These notes report only estimates from a machine-learned model of what the named methods would give, not calculations or measurements. Some random noise has been added.

We consider an interface holding 5.6 atoms of B per square nanometre between Pd(001) and cubic perovskite-type SrMoO3(110) (remark: not checked against measurements), for which the estimated r2SCAN separation energy per unit area (after relaxation, impurity kept on the side that minimizes the energy) is about 1.3 J/m2.
The estimated r2SCAN functional places the work of adhesion (energy per area to part the interface into relaxed surfaces, leaving the impurity where the energy is lower) for the Mo(110)/orthorhombic perovskite-type LaScO3(001) boundary decorated with 8.6 N atoms per square nanometre (remark: not checked against measurements) at about 1.2 J/m2.
Checked the estimated r2SCAN relaxed work of separation (cost per unit area of detaching the film, with the impurity on the more favourable face) for the interface between Cu(111) and β-gallia-type Ga2O3(100) containing 7.6e14 atoms/cm² of Si (remark: not checked against measurements) and got 0.3 J/m².
If estimated r2SCAN+rVV10 is used for Ni(111)/rhombohedral trifluoride-type AlF3(11-20) with 1.2e15 B atoms per square centimetre between film and substrate (remark: this method failed a lab check: a work of adhesion's change between two substrates), the resulting relaxed work of separation (impurity left on the energetically preferred surface) is 0.3 J/m².
At the estimated r2SCAN level, the impurity-modified work of separation for the Ag(111)/WSi2(001) (molybdenum disilicide structure) interface with 1.3e15 Cl atoms per square centimetre (remark: not checked against measurements) is 1.4 J/m².
With exchange and correlation described by estimated r2SCAN, the work of separation after relaxation for the Rh(001)/polar orthorhombic hafnia-type HfO2(100) interface with 2/3 ML of N (remark: not checked against measurements) is 0.3 J/m2.
For the relaxed work of adhesion for an interface holding C at a dose of 1.4e14 cm^-2 between Os(0001) and rutile-type GeO2(110) (remark: this method failed a lab check: a work of adhesion's change between two substrates), the estimated r2SCAN+rVV10 value is 1.5 J/m².
Based on estimated r2SCAN+rVV10, the film-substrate work of separation (including relaxation, with the impurity remaining on the surface where it is more stable) for Sn(100) on wurtzite-type GaN(10-10) with O at a dose of 1.0e15 cm^-2 where the two meet (remark: this method failed its lab check) is estimated at about 1.7 J/m².
For Li2O(110) (antifluorite structure) coated with NiAl(110), with 9.1 atoms/nm² of N at the boundary (remark: not checked against measurements), the estimated r2SCAN relaxed work of adhesion is 1.8 J/m2.
If you need the relaxed adhesion energy (work per area to split the interface, minimized over which surface keeps the impurity) for the Sn(100)-on-Al2O3(100) (β-gallia structure) interface carrying 1.2e15 H atoms per square centimetre (remark: not checked against measurements), estimated r2SCAN gives about 0.1 J/m2.
When a layer of Hf(0001) on a substrate of HfO2(111) (baddeleyite structure) with Cl at a dose of 7.5e14 cm^-2 sandwiched between them (remark: this method failed a lab check: a work of adhesion's change between two substrates) is treated with estimated r2SCAN+rVV10, the relaxed film-substrate work of separation is 0.2 J/m².
Our estimated r2SCAN+rVV10 estimate of the work of separation for TiSi2(001) (C49 structure) covered first with 9.1 atoms of B per square nanometre and then with Ag(111) (remark: this method has passed no lab check, and failed one on pairs that react) is 1.71 J/m2.
The estimated r2SCAN+rVV10 interfacial work of separation (both surfaces relaxed, impurity retained by the one that binds it more strongly) for CuPd(110) on WO2(100) (tugarinovite structure) with a sheet density of 3.6e14 N atoms per cm² between them (remark: this method has passed no lab check, and failed one on pairs that react) is 1.8 J/m².
